Machine-learning estimates for possibly hypothetical materials.

Formula & Symmetry & System & Method & Surface energy σ [J/m²] \\
\hline
AgIn$_2$Al intermetallic & R3 & (02-21) slab & ML-GGA-PBEsol & 0.6 \\